triclinic Ni₆H₅O₄N₃ [P1̄] by ML-hybrid DFT (HSE06) -> estimated bandgap 2.7 eV
monoclinic Ba₃CrO₆ [P2₁/c] by ML-hybrid DFT (HSE06) -> estimated bandgap 1.8 eV
cubic P₂Cl₄ [Pa3̄] by ML-GW (G₀W₀@HSE06) -> estimated bandgap 4.6 eV
monoclinic Cu₁₆Mg₇SnSi₈Se₂₄S₈ [Cm] by ML-HSEsol -> estimated bandgap 1.8 eV
triclinic C₁₃H₁₅FO₂ [P1̄] by ML-GW (G₀W₀@r2SCAN) -> estimated bandgap 6.0 eV
rhombohedral Mg₄GeSnSe₄ [R3m] by ML-hybrid DFT (HSE06) -> estimated bandgap 0.9 eV
orthorhombic Cs₂SrPbSb₂ [Ibam] by ML-GW (G₀W₀@HSE06) -> estimated bandgap 1.3 eV
monoclinic Bi₂O₂(SO₄) [C2/c] by ML-HSE06 with spin-orbit coupling -> estimated bandgap 3.7 eV